Calculated results with some random noise added

approximate hybrid DFT (HSE06) run on ferroelectric orthorhombic hafnium(IV) oxide, silicon–oxygen defect pair (Si_Hf–O_i) (remark: the host may rearrange around O_i(+2)) finished: association energy for Si_Hf× + O_i•• -> (Si_Hf-O_i)•• (positive if bound) = 1.52 eV
approximate hybrid DFT (HSE06) run on wurtzite gallium mononitride (P63mc), iron–germanium defect pair (FeGa–GeGa) finished: E_CBM - E(1+/0) = 0.14 eV
approximate hybrid DFT (HSE06) run on α-quartz SiO2 (P3221), C on O's site next to Mg on Si's site finished: E(0/1−) - E_VBM = 4.68 eV
approximate hybrid DFT (HSE06) run on monoclinic indium gallium zinc oxide (P2/m), magnesium–vacancy defect pair (MgZn–VIn), chemically ordered alloy (remark: Mg_Zn–v_In(-3) can rearrange into a lower defect; Mg_Zn–v_In can rearrange into a lower defect) finished: association energy for Mg_Zn× + v_In′′′ -> (Mg_Zn-v_In)′′′ (positive if bound) = -0.14 eV
approximate hybrid DFT (HSE06) run on zinc-blende CdTe (F-43m), Cl on Te's site next to a vacancy of Te (remark: the host may rearrange around Cl_Te–v_Te(+1); the host may rearrange around Cl_Te–v_Te(-1)) finished: E(1+/1−) - E_VBM = 1.29 eV
approximate hybrid DFT (HSE06) run on 4H-SiC (P63mc), Cl on C's site next to Ga on Si's site finished: association energy for Cl_C•• + Ga_Si′ -> (Cl_C-Ga_Si)• (positive if bound) = 1.96 eV
approximate DFT (r2SCAN) run on Al2O3 (C2/m), N migration by the vacancy mechanism, θ-phase, on O's site, paired with a vacancy of O, charge +1 finished: barrier to migration in the [0 1 0] direction = 2.86 eV
approximate hybrid DFT (HSE06) run on h-boron nitride, beryllium–vacancy defect pair (BeB–VB) (remark: Be_B–v_B(-3) may not be converged; Be_B–v_B can rearrange into a lower defect) finished: E(2−/3−) - E_VBM = 4.44 eV
approximate hybrid DFT (HSE06) run on HfSiO4 (I41/amd), Al on Si's site next to La on Hf's site (remark: Al_Si–La_Hf can rearrange into a lower defect) finished: association energy for Al_Si× + La_Hf• -> (Al_Si-La_Hf)• (positive if bound) = -0.39 eV
approximate hybrid DFT (HSE06) run on β-Ga2O3 (C2/m), Ca on Ga's site next to Cl on O's site finished: association energy for neutral defects (positive if bound) = 4.31 eV
approximate hybrid DFT (HSE06) run on wurtzite aluminium nitride, hafnium–zinc defect pair (HfAl–ZnAl) finished: E_CBM - E(0/1−) = 0.19 eV
approximate hybrid DFT (HSE06) run on HfZrO4 (Pc), W on Hf's site next to interstitial H, an ordered alloy finished: E(1+/0) - E_VBM = 3.16 eV
approximate hybrid DFT (HSE06) run on cubic zinc telluride (F-43m), diffusion of interstitial magnesium, zinc-blende, +2 charge state finished: ΔE_m for 3D migration = 0.61 eV
approximate hybrid DFT (HSE06) run on monoclinic ZrO2 (P21/c), Al on Zr's site next to Mg on Zr's site (remark: the host may rearrange around Al_Zr–Mg_Zr(+1); the host may rearrange around Mg_Zr(+1)) finished: association energy for Al_Zr× + Mg_Zr• -> (Al_Zr-Mg_Zr)• (positive if bound) = 1.41 eV
approximate hybrid DFT (HSE06) run on cubic gallium monoarsenide, gallium–oxygen defect pair (GaAs–OAs) (remark: the host may rearrange around Ga_As–O_As(-3); at or just beyond a band edge in HSE06) finished: E(1−/3−) - E_VBM = 1.41 eV
approximate hybrid DFT (HSE06) run on A-type lanthanum sesquioxide, nitrogen–vacancy defect pair (NO–VO) (remark: N_O–v_O(+7) has rearranged away from the named sites; N_O–v_O(+7) may not be converged; N_O–v_O(+6) has rearranged away from the named sites; N_O–v_O(+6) may not be converged; a level of N_O–v_O may be missing) finished: E(7+/6+) - E_VBM = 0.8 eV